Machine-learning estimates, not calculations

At the surrogate r²SCAN+rVV10 level, the Ga2Se3(010) (Cc)/ZnS(110) (F-43m) interface shows a work per unit area to separate the interface into two free surfaces of 1.15 J/m2.
At the surrogate r²SCAN+rVV10 level, the BeTe(111)B (F-43m)/BiSe2(10-1) (C2/m) interface shows a work per unit area to separate the interface into two free surfaces of 0.73 J/m2.
At the surrogate r²SCAN+rVV10 level, the HfSi2(021) (Cmcm)/Co(110) (Fm-3m) interface shows a work per unit area to separate the interface into two free surfaces of 4.31 J/m2.
At the surrogate r²SCAN+rVV10 level, the SrIn2P2(0001) (P6_3/mmc)/CdS(111)A (F-43m) interface shows a work per unit area to separate the interface into two free surfaces of 1.05 J/m2.